Machine-learning estimates, not calculations

We ran ML-r2SCAN+rVV10 on a TiC(100)/CoPt(001) junction and found that its work of separation per unit area is 3.58 J/m^2.

When a PdGe(011)/Ta<sub>2</sub>GaC(0001) junction is calculated with ML-r2SCAN+rVV10, the work of separation per unit area is 3.52 J/m^2.

When a Ba<sub>2</sub>ZnN<sub>2</sub>(001)/RuSb<sub>2</sub>(101) junction is calculated with ML-r2SCAN+rVV10, the work of separation per unit area is 0.94 J/m^2.

When a PtCoO<sub>2</sub>(11-20)/CdTe(100) junction is calculated with ML-r2SCAN+rVV10 (remark: this method failed a lab check: work of separation), the work of separation per unit area is 1.16 J/m^2.

When La(001) on NiSi(111) (MnP structure) is calculated with ML-r2SCAN+rVV10 (remark: this method has passed no lab check, and failed one on pairs that react), the interface separation energy is 2.92 J/m^2.

We ran ML-r2SCAN+rVV10 on a ScGe(010)/Bi<sub>2</sub>Te<sub>2</sub>Se(0001) junction (remark: this method failed a lab check: work of separation) and found that its work of separation per unit area is 0.95 J/m^2.

When R-3 Mo3Te4(10-11) on Pm-3m LiTl(110) is calculated with ML-r2SCAN+rVV10, the work of separation per unit area is 1.05 J/m^2.

When a Pa(110)/LaOS(110) junction is calculated with ML-r2SCAN+rVV10 (remark: this method failed a lab check: work of separation), the work of separation per unit area is 3.32 J/m^2.

When a B(10-11)/TeO<sub>3</sub>(10-11) junction is calculated with ML-r2SCAN+rVV10, the work of separation per unit area is 4.23 J/m^2.

When an Al(100)/La<sub>2</sub>SiO<sub>5</sub>(010) junction is calculated with ML-r2SCAN+rVV10 (remark: this method failed a lab check: work of separation), the work of separation per unit area is 0.86 J/m^2.

We ran ML-r2SCAN+rVV10 on P21/c LaTaO4(100) on I4mm BaSrTi2O6(100) [perovskite (110)] and found that its work of separation per unit area is 1.33 J/m^2.

We ran ML-r2SCAN+rVV10 on an ErMg(110)/NiB(111) junction and found that its work of separation per unit area is 3.37 J/m^2.